If I recall correctly, AgAl₅S₈ has an ML-estimated coefficient of linear thermal expansion of 3.7 10⁻⁶/K.
The ML-estimated α_L of PBr9O is 43 ×10⁻⁶ K⁻¹.